Learned estimates of DFT results for real and hypothetical materials

compound	symmetry	system	theory	remark	donor level (+1/0) above Ev [eV]
ZnBeSe2	I-42d	Se vacancy	ML-HSE06	further charges may be stable	1.49
monoclinic CsSbTeO6	P2_1/c	interstitial oxygen (O(i))	ML-HSE06	further charges may be stable	1.83